Machine-learning estimates, not calculations

* monoclinic HfO2, interstitial Be next to interstitial Hf: surrogate HSE06 (remark: shallow levels aren't counted) thermodynamic charge transition level (+4/+2) from the valence band 3.66 eV